Machine-learning estimates, not calculations

4H-SiC (P63mc), Pt on Si's site next to Si on C's site by estimated HSE06 → binding energy (positive if they attract) (Fermi level at the conduction band's bottom) 0.73 eV
polar orthorhombic HfO2 (Pca2_1), C_O–W_Hf by estimated HSE06 (remark: shallow levels aren't counted) → transition level above valence band (-6/-8) 6.02 eV
CdTe (F-43m), diffusion of Cd-site Mn via Cd vacancies, zinc-blende, triply negative by ML-estimated r2SCAN → migration barrier 1.21 eV
low quartz (O2Si), Mg_Si–P_O by ML-estimated HSE06 → binding energy (positive if they attract) (Fermi level at the valence band's top) 7.64 eV
GaN (P6_3mc), diffusion of Ga-site Ta via Ga vacancies, wurtzite, singly negative by ML-predicted r2SCAN → migration barrier 2.66 eV
alpha-quartz GeO2, Hf_Ge–Zr_Ge by ML-predicted HSE06 → binding energy (positive if they attract) (between neutral defects) 0.01 eV
alpha-Ge, Ga_Ge–Sb_Ge by ML-estimated HSE06 → binding energy (positive if they attract) (Fermi level at the conduction band's bottom) 0.44 eV
ordered Hf0.5Zr0.5O2 (Pc), Fe_Zr–Li_Zr, chemically ordered alloy by ML-HSE06 (remark: shallow levels aren't counted) → transition level above valence band (0/-1) 1.12 eV